Al0.1875Ga0.8125P/Al0.625Ga0.375P on GaP0.9375Sb0.0625(110) by ML-HSE06+SOC (remark: this method failed a lab check) => hole barrier from the first layer into the second 0.3 eV
Li(110) coating on B-terminated aluminium diboride-structured ZrB2(0001) by ML-r²SCAN+rVV10 (remark: this method failed a lab check) => work of separation 4.0 J/m²
Ba16Y8Os7RuO48 in P-1 by ML-r²SCAN+U => mean electron mass 2.3 electron masses
TlGaSi3O8(01-1) surface in P-1, from the bulk band edges by ML-HSE06 => ionization potential 8.1 eV
CaCl2O4 bilayer by ML-r²SCAN+rVV10 (remark: this method failed a lab check) => work of separation 0.31 J/m²
Se41Si24S19Ge16 glass by ML-r²SCAN+rVV10 (remark: a learned potential made the glass) => density 3.3 g/cm³
Pt2BiO2(103) surface in I4/mmm by ML-r2SCAN => adsorption energy of CO by r2SCAN -1.5 eV
Te2P2O7(110) surface in P-1, from the bulk band edges by ML-HSE06 => ionization potential 7.3 eV